Crystal  Method  Remark  Hole barrier [eV]
hexagonal MoN(10-10) contact to tetragonal CsAgO(110)  ML-r²SCAN+rVV10 with HSE06 band edges  this method failed a lab check  2.22
3C-Ag(110) contact to α-SrTa2O6(100)  ML-r²SCAN+rVV10 with HSE06 band edges  this method failed a lab check  4.54
Fm-3m Ca(110) on P63/mmc BN(0001)  ML-r²SCAN+rVV10 with HSE06 band edges  this method failed a lab check  4.59
hexagonal AlB2(10-12) contact to orthorhombic Ca2SnO4(010), lattice match 4  ML-r²SCAN+rVV10 with HSE06 band edges  this method failed a lab check  3.72
tetragonal Nb5Se4(110) contact to orthorhombic SrH2(100)  ML-r²SCAN+rVV10 with HSE06 band edges  this method failed a lab check  2.51
orthorhombic WP2(021) contact to cubic CaS(100)  ML-r²SCAN+rVV10 with HSE06 band edges  this method failed a lab check  1.46
hexagonal close-packed Lu(10-10) contact to orthorhombic CaTiO3(010)  ML-r²SCAN+rVV10 with HSE06 band edges  this method failed a lab check  3.73
cubic HfRu(110) contact to cubic BeSe(110)  ML-r²SCAN+rVV10 with HSE06 band edges  this method failed a lab check  2.17
P63/mmc AuSn(0001) on Pnma PbCl2(001)  ML-r²SCAN+rVV10 with HSE06 band edges  this method failed a lab check  3.06
α-Ti3SiC2(0001) contact to rhombohedral BiFeO3(11-20)  ML-r²SCAN+rVV10 with HSE06 band edges  this method failed a lab check  2.24
Fddd TiSi2(001) on P63/mmc LaSeF(0001)  ML-r²SCAN+rVV10 with HSE06 band edges  this method failed a lab check  2.31
hexagonal Mg(0001) contact to rhombohedral AlF3(01-12)  ML-r²SCAN+rVV10 with HSE06 band edges  this method failed a lab check  8.26